Neither calculated nor measured, every value below is a machine-learned model's estimate of what the named method would find. Some random noise has been added.

The estimated r²SCAN prediction for the work of separation (relaxed, with the impurity staying on whichever surface gives the lower energy) of Pt (111) bonded to In2O3 (11-20) (corundum type) with H at a dose of 3.3e14 cm^-2 in between (remark: not checked against measurements) is about 0.78 J/m2.
For reference, the estimated r²SCAN interfacial segregation energy (energy at the preferred interface site, taking the semiconductor interior as zero) for an interface between ZrGe2 and Si (001) containing the Sb_Si substitutional defect (remark: an idealized interface) is about -0.4 eV.
With estimated r²SCAN, the dopant segregation energy for a single H interstitial at the junction of ScZn and Si (001) (remark: an idealized interface) is -1.3 eV.
The value we adopt for the estimated r2SCAN+rVV10 relaxed work of separation (cost per unit area of detaching the film, with the impurity on the more favourable face) of the V (110)/lithium niobate-type LiTaO3 (10-10) interface with an amount of Mn equivalent to 0.86 ML (remark: this method failed a lab check: a work of adhesion's change between two substrates) is 2.0 J/m2.
At the estimated HSE06 level, the E_b (isolated defects minus complex) for neutral pair from neutral constituents for a nearest-neighbor Ba_Ge–Li_Ge pair in germanium is 2.9 eV.
Based on estimated HSE06, the binding energy (positive if they attract) (between neutral defects) for the scandium–nickel complex (Sc_Si–Ni_i) in zinc-blende Si0.5Ge0.5 (an ordered alloy) is estimated at 1.36 eV.
As for ZrO2 (100) (polar orthorhombic hafnia type) covered first with 12.6 atoms of Cl per square nanometre and then with Al (001) (remark: this method failed a lab check: a work of adhesion's change between two substrates), the interfacial work of separation (both surfaces relaxed, impurity retained by the one that binds it more strongly) with estimated r2SCAN+rVV10 comes out at 1.01 J/m2.
